Surrogate-model predictions

{"compound": "TaO2 (100) with a CuAu3 (100) overlayer", "method": "surrogate r2SCAN+rVV10", "work of separation [J/m2]": 1.21}
{"compound": "Ca(001) on TiSi2(001) (C49 structure)", "method": "surrogate r2SCAN+rVV10", "remark": "this method has passed no lab check, and failed one on pairs that react", "work of separation [J/m2]": 1.71}
{"compound": "Ti5Si3 (10-11) with a PrCd (110) overlayer", "method": "surrogate r2SCAN+rVV10", "work of separation [J/m2]": 2.44}
{"compound": "Nb5N6 (10-12) with a ThIr5 (11-21) overlayer", "method": "surrogate r2SCAN+rVV10", "work of separation [J/m2]": 3.08}
{"compound": "KMgF3 (100) with a VFeSb (110) overlayer", "method": "surrogate r2SCAN+rVV10", "work of separation [J/m2]": 0.54}
{"compound": "R-3m Bi(01-12) on R-3c Ga2O3(10-11)", "method": "surrogate r2SCAN+rVV10", "remark": "this method failed a lab check: work of separation", "work of separation [J/m2]": 0.65}
{"compound": "Cu (110) with a ZrB2 (10-11) overlayer", "method": "surrogate r2SCAN+rVV10", "work of separation [J/m2]": 3.34}
{"compound": "CdTe (110) with a FeCo (110) overlayer", "method": "surrogate r2SCAN+rVV10", "remark": "this method failed a lab check: work of separation", "work of separation [J/m2]": 1.47}
{"compound": "Ba4Ta2O9 (0001) with a ZnRh2O4 (111) overlayer", "method": "surrogate r2SCAN+rVV10", "work of separation [J/m2]": 1.73}
{"compound": "Fd-3m ScNi2(111) on Pm-3m Pd3Sn(111)", "method": "surrogate r2SCAN+rVV10", "work of separation [J/m2]": 3.46}
{"compound": "Ta (110) with a SrGa4 (101) overlayer", "method": "surrogate r2SCAN+rVV10", "work of separation [J/m2]": 3.19}
{"compound": "P212121 GeF2(011) on P-3m1 CaZn2P2(10-11)", "method": "surrogate r2SCAN+rVV10", "work of separation [J/m2]": 0.49}